Learned estimates of DFT results for possibly hypothetical materials:

Task: estimate the ML-HSE06 + spin-orbit coupling result for the Si0.6875Ge0.28125Sn0.03125–Si1−xGex (x = 0.53125) heterointerface, pseudomorphic on Al0.625Ga0.375P(001) (remark: this method failed a lab check).
Answer: CBO (Si0.46875Ge0.53125 relative to Si0.6875Ge0.28125Sn0.03125) 0.12 eV